compound, space group, theory, reflectance at 633 nm [%]
SrIrPtGe2, I-4m2, ML-r2SCAN, 49
NPt₃Si₄, "P4/mmm, #123", ML-r2SCAN, 47
AcRu₂Si₂, "I4/mmm, #139", ML-r2SCAN, 44
Zn₃In₂Ga₈, "P2/m, #10", ML-r2SCAN, 85
Ca₂Ga₂InV₃, "Cm, #8", ML-r2SCAN, 50
ONi₃Pd₂, "P6₃/mmc, #194", ML-r2SCAN, 60
La₂Pt₃Mg₄, "Fmmm, #69", ML-r2SCAN, 60
Sc₆P₅S, "P1, #1", ML-r2SCAN, 38
Zr₂₄Al₂₄Cu₇NiAg₁₆, "P6̄2m, #189", ML-r2SCAN, 57
ScHf2Al9, P4/mmm, ML-r2SCAN, 49
La₆Fe₅Sb₁₂Ir₁₀W₉, "P4̄m2, #115", ML-r2SCAN, 48
La₆FeBi₅H, "Cmmm, #65", ML-r2SCAN+rVV10, 41
Sr₂PtAgZn₂, "Pmc2₁, #26", ML-r2SCAN, 59
ZnPt₅, "Cmmm, #65", ML-r2SCAN, 72
TbCu₃Sn₂, "P6/mmm, #191", ML-r2SCAN, 57
LaYGaAl, Amm2, ML-r2SCAN, 49